Surrogate-model predictions

I4/mmm TiAl3(101) on Pm-3m ScPt(110) / ML-r²SCAN+rVV10 / work of separation (WoS): 2.98 J/m^2
VB(010) deposited on Ca₂Si(100) / ML-r²SCAN+rVV10 (remark: this method failed a lab check: work of separation) / work of separation (WoS): 2.36 J/m^2
LuRh₂(100) deposited on Sr₃P₂O₈(011̄5) / ML-r²SCAN+rVV10 (remark: this method failed a lab check: work of separation) / work of separation (WoS): 1.44 J/m^2
Pt₂Si₃(0001) deposited on Fe(100) / ML-r²SCAN+rVV10 / work of separation (WoS): 3.87 J/m^2